Values estimated by a neural network for materials that may not exist.

| formula | theory | band offset CBM(AlAs) − CBM(YScO3) [eV] |
|---|---|---|
| YScO3(001) [Pnma] covered by AlAs(110) [F-43m], lattice match 2 | ML-r²SCAN+rVV10 with HSE06 band edges | -1.71 |